Properties predicted by machine learning for known or invented materials:

amorphous Hf76Si17Al7 oxynitride with 48% N
functional: ML-r²SCAN+rVV10
remark: a learned potential made the glass
E: 162 GPa

amorphous Ag17Sn11Te72
functional: ML-r²SCAN+rVV10
remark: a learned potential made the glass
E: 28.1 GPa

non-crystalline Zn0.49Si0.42La0.09O1.03N0.29
functional: ML-r²SCAN+rVV10
remark: a learned potential made the glass
E: 98 GPa

non-crystalline Nb2O5-Bi2O3 (molar ratio 61:39)
functional: ML-r²SCAN+rVV10
remark: a learned potential made the glass
E: 60 GPa

non-crystalline SiO2-CaO-ZrO2-B2O3 (molar ratio 57.9:20:16.8:5.3)
functional: ML-r²SCAN+rVV10
remark: a learned potential made the glass
E: 69 GPa

non-crystalline Al2O3-HfO2-Y2O3-TiO2 (molar ratio 27.9:40:15:17.1)
functional: ML-r²SCAN+rVV10
remark: a learned potential made the glass
E: 137 GPa

amorphous Co83Zr11Ni6
functional: ML-DFT (r2SCAN)
remark: a learned potential made the glass; the modulus is about 15% above a fully relaxed glass's
E: 146 GPa

non-crystalline La2O3-Sc2O3-Al2O3 (14 mol% Sc2O3 and 11 mol% Al2O3, balance La2O3)
functional: ML-r²SCAN+rVV10
remark: a learned potential made the glass
E: 86 GPa

non-crystalline ZnO-In2O3-Al2O3 (molar ratio 80.2:14.4:5.4)
functional: ML-r²SCAN+rVV10
remark: a learned potential made the glass
E: 98 GPa

non-crystalline Se82As18
functional: ML-r²SCAN+rVV10
remark: a learned potential made the glass
E: 12.6 GPa

non-crystalline Ta0.42Al0.36Si0.22O1.33N0.47
functional: ML-r²SCAN+rVV10
remark: a learned potential made the glass
E: 131 GPa

amorphous Ta87Ti13 oxide
functional: ML-r²SCAN+rVV10
remark: a learned potential made the glass
E: 94 GPa